Surrogate-model predictions for known or invented materials (not simulated directly)

Calculations on Sr3MgZn11Pd2 in R3m with ML-DFT (r2SCAN) yield a hyperbolic bandwidth of 0.00 eV. Calculations on NiIr5Zn2 in Pbam with ML-DFT (r2SCAN) yield a SOC-corrected formation energy of -0.1 eV/atom. Calculations on Fd-3m LiZn(111) on Fm-3m Cu(110) with ML-r²SCAN+rVV10 yield a Φ(LiZn) − Φ(Cu) of -1.6 eV. Calculations on Li3PH4 in Cmcm with ML-r²SCAN shifted to the HSE06 gap yield an optical birefringence (λ → ∞) of 0.12. Calculations on Ca4Y2Cd2Pd2O13 in Imma with ML-r²SCAN with spin–orbit coupling yield a VB spin-splitting coefficient α of 0.000 eV Å. Calculations on SrAs2SnO6 in R3 (T = 300 K) with ML-r²SCAN+U yield a phonon frequency below which 90% of the heat is carried of 122 cm-1. With ML-r²SCAN+rVV10 and r²SCAN, we obtain for Ga2Po2S in Cc a maximum longitudinal piezoelectric voltage coefficient of 97 mV m/N. With ML-r²SCAN with spin–orbit coupling, we obtain for C11H12Br2N2OCu2 in P-1 a r2SCAN gap with SOC of 1.4 eV. With ML-r²SCAN+rVV10, we obtain for Mg2SeO in R3m (T = 300 K) an anharmonic phonon line width in % of frequency (heat-capacity-weighted average) of 1.6. Calculations on non-crystalline C67B28Si5 (ρ = 2.836 g/cm³) with ML-r²SCAN+rVV10 (remark: a learned potential made the glass; the potential biases the coordination) yield a mean coordination of 4. Calculations on ZrNb4Rh5 in P4/mmm with ML-DFT (r2SCAN) (remark: probably metallic, and in good metals electrons carry most of the heat) yield a lower limit of lattice thermal conductivity of 1.0 W m⁻¹ K⁻¹. With ML-r²SCAN with HSE06's shift, we obtain for amorphous Mg71Zr22Sr7 oxide (remark: a learned potential made the glass; this method failed a lab check) an index of refraction at 633 nm of 1.85.